Machine-learning estimates for real and hypothetical materials (not simulated directly)

Co3SnRh [P-6m2] / ML-r2SCAN / estimated band gap: 0.00 eV